- rhombohedral BaNi6O(AsO4)4 (space group R-3m, #166): ML-r2SCAN shifted to the HSE06 gap constringence 41.1
- orthorhombic Y3AlO6 (space group Cmc21, #36), neutral oxygen vacancy: ML-r²SCAN change in total cell magnetization due to one vacancy -0.001 Bohr magnetons
- tetragonal MgMnIr2 (space group I4/mmm, #139): ML-r²SCAN N(EF) including spin-orbit coupling 0.573 per eV per atom
- Ba3Mg2Al (space group Cmmm): ML-r²SCAN lowest plasmon excitation energy 8.3 eV
- Ba2Ge2Si (space group C2/m): ML-r²SCAN formation energy E_f calculated with spin–orbit coupling (SOC) -0.59 eV per atom
- rhombohedral ordered Ba0.5Sr0.5Te (space group R-3m, #166), calculated at 300 K: ML-r2SCAN+rVV10 lattice thermal conductivity including grain-boundary scattering (100 nm grains) 4.6 W/m-K
- Hf5MgAg5 (space group P21/m): ML-r²SCAN minimum unscreened ħω_p over polarizations 2.24 eV
- monoclinic C17H12N6O3S2 (space group C2/c, #15): ML-r2SCAN+rVV10 estimated Eg^dir 2.23 eV